Machine-learning estimates, not calculations

ML-predicted r2SCAN+rVV10 predicts that Hf2Si(001) with a VTc(100) overlayer has an ideal work of separation of 5.59 J m⁻².
ML-predicted r2SCAN+rVV10 predicts that CoGe(100) with a Pd(110) overlayer has an ideal work of separation of 4.18 J m⁻².
ML-predicted r2SCAN+rVV10 gives P-3m1 BaMg2P2(0001) on P63/mmc GaSe(0001) an ideal work of separation of 0.35 J m⁻².
ML-predicted r2SCAN+rVV10 gives TaSi2(10-10) with a Ca(111) overlayer an ideal work of separation of 2.44 J m⁻².
ML-predicted r2SCAN+rVV10 predicts that NdMg2(100) with a CoSn(0001) overlayer has an ideal work of separation of 2.91 J m⁻².
ML-predicted r2SCAN+rVV10 gives MgAl2Se4(0001) with a Na2Te(111) overlayer an ideal work of separation of 0.18 J m⁻².
ML-predicted r2SCAN+rVV10 predicts that BaZnO2(01-12) with a MgH2(110) overlayer has an ideal work of separation of 1.51 J m⁻².
ML-predicted r2SCAN+rVV10 predicts that MgPdF6(0001) with a TiSi2(010) [Fddd] overlayer (remark: this method failed a lab check: work of separation) has an ideal work of separation of 4.07 J m⁻².